crystal  space group  case  functional  remark  IP [eV]
orthorhombic TiSe(WSe4)·H2Se  P2_12_12_1  (001) slab, from the bulk band edges  ML-HSE06  -  5.69
rhombohedral NaSe2Tm  R-3m  (10-11) slab, from the bulk band edges  ML-r2SCAN  4f levels left out  5.19
monoclinic CsB5O7(OH)2·H2O  P2_1/c  (110) slab, from the bulk band edges  ML-r2SCAN+rVV10  -  7.45
monoclinic Nb2S5  C2/c  (31-3) slab, from the bulk band edges  ML-HSE06  -  5.88
trigonal MnNpO6Rb  P312  (0001) slab, from the bulk band edges  ML-r2SCAN  -  4.08
trigonal Mg10O24P6S  P-3  (0001) slab, from the bulk band edges  ML-HSE06  -  7.30
BaZnWF7  P21/c  (10-4) surface, from the bulk band edges  ML-HSE06  -  5.54
monoclinic CuF6MgNi  C2/c  (31-2) slab, from the bulk band edges  ML-r2SCAN+U  -  7.46
tetragonal Al2MnSi  P4_2/mnm  (001) slab, from the bulk band edges  ML-r2SCAN  -  4.31
monoclinic O8P2PtRa2  P2_1/c  (001) slab, from the bulk band edges  ML-HSE06  -  5.90
orthorhombic Ba2CeGaS5  Cmc2_1  (310) slab, from the bulk band edges  ML-r2SCAN  -  3.71
monoclinic BiO3Sr  -  (10-1) slab, from the bulk band edges  ML-r2SCAN  -  4.63
orthorhombic CaNiO9P2V  Pnma  (010) slab, from the bulk band edges  ML-r2SCAN+U  -  6.20
monoclinic CsLiO3Ti  C2/c  (10-1) slab, from the bulk band edges  ML-r2SCAN  -  5.12
monoclinic Ba2Se2SiTe2  P2_1/m  (001) slab, from the bulk band edges  ML-HSE06  -  4.07
cubic InLiMg6O8  Fm-3m  (331) slab, from the bulk band edges  ML-r2SCAN  -  5.78
rhombohedral AcAlCd2In2O8  R3m  (11-20) slab, from the bulk band edges  ML-HSE06  -  6.28
orthorhombic B5Lu3O12  Pmna  (111) slab, from the bulk band edges  ML-r2SCAN  -  7.11
Rb2O2·8H2O  C2/c  (100) surface, from the bulk band edges  ML-HSE06  -  5.60
SrGe2O5  C2/c  (110) surface, from the bulk band edges  ML-r2SCAN  -  7.62
hexagonal Cl3O12Y  P6_3/m  (10-10) slab, from the bulk band edges  ML-HSE06  -  10.59
Hf4Ti6Cd5O25  Cmcm  (100) surface, from the bulk band edges  ML-r2SCAN  -  6.52
tetragonal AuF6Y  P4_2/m  (101) slab, from the bulk band edges  ML-r2SCAN  -  9.05
triclinic Ba8Mo8O33  P1  (10-2) slab, from the bulk band edges  ML-HSE06  -  7.27